cubic perovskite SrSiO3, La_Sr
functional: ML-r²SCAN with HSE06 band edges
remark: further charges may be stable
E(+1/0) - E_VBM: 4.79 eV

triclinic Ta2Mn9V6Cd8Ru3 [P-1, No. 2], v_Ru^0, Ru-rich
functional: ML-r2SCAN meta-GGA
ΔEf: 1.99 eV

amorphous MgO/Al2O3-doped WO3 (10.2 mol% MgO and 2 mol% Al2O3)
functional: ML-r2SCAN meta-GGA
remark: a learned potential made the glass
ε(0): 10.2

RuO2/CdSe(10-10) interface
functional: ML-r2SCAN meta-GGA
γ_int: 0.34 J m⁻²